Estimates, from a fitted model

For each compound: ML-estimated band gap [eV]; ML-estimated bulk modulus K [gigapascals]
Rb2TeCl5.4Br0.6 = 2.40 15.7
CsGaSn2S6 = 2.83 24.4
AgBr0.08I0.92 = 2.54 25.6
GaAs0.99Bi0.01 = 1.29 74
Sr11V6O26 = 3.10 73
Sr2YTaMoS8 = 1.24 55
Na6KNbP4 (Pnma) = 1.73 25.5
GeTe1.88Ti0.12 = 0.53 24.8
Ba4AgGe3Se10Br = 1.97 32.4
In2FeTe4 = 0.92 29.3
Ba5Gd7.6Lu0.4Mn4O21 = 2.91 119
KZn2LaCl2O3 = 4.91 41.1
InS0.5Se0.5 = 1.54 35.6
NaIn(GeS3)2 = 2.78 28.7
In2Au3Br15 = 1.93 10.4
BaMg1.6Zn0.4Ga2N4 = 2.75 123
Ba4NbBiO (I4mm) = 0.34 36.2
Ge0.56Sn0.44S = 1.37 37.9
Si0.95Ge0.05C = 2.82 216
Ag2GeTeO6 (R3) = 2.20 90
Tl4PbBr6 = 2.81 18.3
Cs6ZnSe4 = 2.79 15.9
K1.97Cs0.03ReH9 = 5.71 16.5
CaInClO2 (P21/m) = 4.07 68